Approximate values: calculated results with some random noise added.

With the approximate r2SCAN functional, the E_seg per defect for a Σ17(410) grain boundary in W with F in hole 2 and S in hole 3 and O for its roomy atom works out to about -2.83 eV.
The conduction band offset ΔE_c (positive if lower in MgSiAs2) obtained with approximate r2SCAN+rVV10 with HSE06 band edges for I4/mmm OsAl2(001) on I-42d MgSiAs2(110) is 0.3 eV.
This section concerns B on Be's site next to B on Be's site in wurtzite BeO (P63mc), whose binding energy of the complex (neutral defects, positive = bound) in approximate HSE06 is about 3.28 eV.
Within approximate r2SCAN, the E_b (solute–vacancy, positive = attractive) for V_Rh-mediated Mn_Rh diffusion in Rh comes to -0.02 eV.
For C-doped Co at 750 K, approximate r2SCAN gives the segregation energy at the most favorable site as about -1.08 eV.
The highest solute-jump saddle-point energy E_sp for V_B-mediated Sn_B diffusion in zinc-blende BAs (F-43m, doubly negative) (remark: The r2SCAN search in 216 sites also met a path whose top is at only about 3.6 eV), according to approximate r2SCAN, is 0.8 eV.
For the p-type Schottky barrier height of the V5Si3/Si(110) contact, with F segregated at the interface (remark: this method failed its lab check), approximate r2SCAN with HSE06 band edges yields about 0.9 eV.
The entry for BiI3(01-12) (R-3) on top of CdSe(10-10) (P63mc) records the approximate r2SCAN+rVV10 with HSE06 band edges valence band offset ΔE_v (positive if lower in CdSe) as about -0.69 eV.
Result for Pd2Ge on GaN(000-1) (remark: this method failed its lab check), approximate r2SCAN with HSE06 band edges level, p-type Schottky barrier height: about 1.05 eV.
Here the conduction band offset ΔE_c (positive if lower in Hg0.375Zn0.625S0.625Se0.375) for Hg0.375Zn0.625S0.625Se0.375/Cd0.375Mg0.625S on ZnSe(001) is given by approximate HSE06+SOC as about 0.62 eV.
The approximate HSE06 binding energy of the complex (neutral defects, positive = bound) for a defect pair of a zinc vacancy and a gallium-on-zinc antisite in InGaZnO4 (P2/m, an ordered alloy) (remark: the host may rearrange around v_Zn(0)) is 1.9 eV.
Result for C migration by the interstitial mechanism in GeO2 (P42/mnm, rutile, charge +4), approximate r2SCAN level, migration barrier ΔE_m in all three dimensions (upper limit): about 2.79 eV.
